Cs2Rb2Bi2O5 [C2/c, #15] by ML-r²SCAN -> largest phonon band gap 89 cm-1
SrRu6O12 [Cm, #8] by ML-r²SCAN -> largest phonon band gap 27 cm-1